Surrogate-model predictions

{"formula": "w-AlN", "case": "Mn_Al-Se_N pair", "xc": "ML-HSE06", "binding energy (positive if they attract) (Fermi level at the conduction band's bottom) [eV]": 1.07}
{"formula": "baddeleyite-type HfO2", "case": "W at a Hf site next to a Cr interstitial", "xc": "ML-predicted HSE06", "energy gain upon W_Hf(+2) + Cr_i(+3) → W_Hf–Cr_i(+5) [eV]": -1.08}
{"formula": "wurtzite GaN", "sg": "P63mc", "case": "nearest-neighbor pair of a Ni atom at an interstitial site and a Sb_Ga substitution", "xc": "ML-predicted HSE06", "binding energy (positive if they attract) (between neutral defects) [eV]": 0.38}
{"formula": "4H-SiC", "case": "extra F atom between lattice sites adjacent to Sn occupying one Si site", "xc": "ML-estimated HSE06", "energy released by the reaction Sn_Si(0) + F_i(-1) → Sn_Si–F_i(-1) [eV]": 0.19}
{"formula": "diamond (C)", "case": "complex of beryllium in place of one carbon atom and an extra, interstitial nitrogen atom", "xc": "estimated HSE06", "complex binding energy, Be_C(-1) + N_i(+1) → Be_C–N_i(0) [eV]": 4.56}
{"formula": "monoclinic Ga2O3", "case": "Cl on O's site next to Mo on Ga's site", "xc": "ML-HSE06", "binding energy (positive if they attract) (Cl_O(+1) + Mo_Ga(+1) → Cl_O–Mo_Ga(+2)) [eV]": -0.56}
{"formula": "α-quartz SiO2", "case": "single N atom replacing O immediately neighbouring I at a site normally held by O", "xc": "surrogate HSE06", "E_B (neutral) [eV]": 3.84}
{"formula": "alpha-Al2O3", "sg": "R-3c", "case": "Ge on Al's site next to interstitial Fe", "xc": "ML-predicted HSE06", "binding energy of the +4 complex [eV]": -1.42}
{"formula": "Hf0.5Zr0.5O2 in hafnia's polar orthorhombic form, with Hf and Zr in alternate (001) planes", "case": "first-neighbour pair formed by the Zn_Zr substitutional defect and interstitial H", "xc": "estimated HSE06", "complex binding energy, Zn_Zr(-2) + H_i(+1) → Zn_Zr–H_i(-1) [eV]": 0.97}
{"formula": "diamond cubic Si", "case": "extra, interstitial Si atom beside an extra, interstitial Fe atom", "xc": "ML-predicted HSE06", "binding energy at E_F = mid-gap [eV]": 1.22}